Within ML-r2SCAN, Ba2SrFe3F12 (space group R-3m) is found to have a C12 of 51 GPa.
Dy2Ti2O5Te2 (space group I4/mmm) was studied in ML-r2SCAN, where its C12 equals 62 GPa.
BiAgTe2 (space group P-3m1) was studied in ML-r2SCAN+rVV10, where its C12 equals 41 GPa.
Within ML-r2SCAN, Ca2Y8InGaIr4 (space group I4/mmm) is found to have a C12 of 50 GPa.
Within ML-r2SCAN, HgCuAs (space group Pnma) is found to have a C12 of 37 GPa.
Li3Al (space group Pm-3n) was studied in ML-r2SCAN, where its C12 equals 15 GPa.
MgAg2As2 (space group P2/c) was studied in ML-r2SCAN, where its C12 equals 53 GPa.
Hf2CoInGe2Zn2 (space group P-4m2) was studied in ML-r2SCAN, where its C12 equals 70 GPa.
Within ML-r2SCAN, Mg3In4Zn (space group I4/mmm) is found to have a C12 of 36 GPa.
Sr2Zn3GeFe4 (space group P-4m2) was studied in ML-r2SCAN, where its C12 equals 33 GPa.
Hf5CoSb2 (space group I4/mcm) was studied in ML-r2SCAN, where its C12 equals 95 GPa.
Co2(PO4)(OH) (space group Pnnm) was studied in ML-r2SCAN+U, where its C12 equals 67 GPa.
YCuF4 (space group I4_1/a) was studied in ML-r2SCAN, where its C12 equals 77 GPa.
Within ML-r2SCAN, Tm2PdIn8 (space group P4/mmm) is found to have a C12 of 40 GPa.
Cu3GeO4 (space group C2/m) was studied in ML-r2SCAN+U, where its C12 equals 81 GPa.
La5Si2Sb (space group I4/mcm) was studied in ML-r2SCAN, where its C12 equals 31 GPa.